## Sr10Co3Sn6Ir9 in Cm, No. 8
ML-r²SCAN results
bulk modulus B: 67 GPa

## YLu2H3O3 in Pnma, No. 62
ML-HSE results
estimated E_gap: 4.17 eV

## ZnAu3 in Pmmn, No. 59, (021) facet
ML-GGA-PBEsol results
work function φ: 4.96 eV

## crystalline vanadium–a-SiO2 interface
ML-r²SCAN results
remark: a learned potential made the glass
W_sep (unrelaxed): 2.91 J/m²

## Na12Cd6Pt in R-3, No. 148, (3-1-21) facet
ML-r²SCAN results
E_surf: 0.34 J/m²

## ordered Mg0.5Zn0.5Te in Pmc2_1, No. 26, tellurium hopping between interstitial positions, path: the easiest
ML-r2SCAN+rVV10 on a learned potential's paths results
migration energy: 0.24 eV

## Ni with Ru in solid solution (500 K)
ML-r²SCAN results
grain-boundary segregation free energy ΔG_seg: -0.23 eV

## DyLiTe2 in R3m, No. 160
ML-r2SCAN+rVV10 results
bulk modulus B: 34.4 GPa